{"compound": "lanthanum(III) oxide", "space_group": "#139", "method": "ML-r2SCAN+rVV10", "ΔH_f [eV/atom]": -3.7}
{"compound": "Sr2YInSe4", "space_group": "P-4m2", "method": "ML-r2SCAN+rVV10", "ΔH_f [eV/atom]": -1.9}
{"compound": "Sr3Ca3Al2H2O8", "space_group": "P3", "method": "ML-r2SCANh", "ΔH_f [eV/atom]": -2.8}
{"compound": "Nb₄Sc₃CeCsO₁₁", "space_group": "#83", "method": "ML-r²SCAN", "ΔH_f [eV/atom]": -3.0}
{"compound": "W₃SrSi", "space_group": "#166", "method": "ML-r²SCAN", "ΔH_f [eV/atom]": 0.0}
{"compound": "Fe₄Mn₄Mg₃Ca₆O₂₁", "space_group": "#2", "method": "ML-r2SCAN+U", "ΔH_f [eV/atom]": -2.5}
{"compound": "Ti₃MnCu₃Si₂Au", "space_group": "#10", "method": "ML-r²SCAN", "ΔH_f [eV/atom]": -0.4}
{"compound": "Li5MgIn2BiTe3S2", "space_group": "P-1", "method": "ML-r²SCAN", "ΔH_f [eV/atom]": -1.0}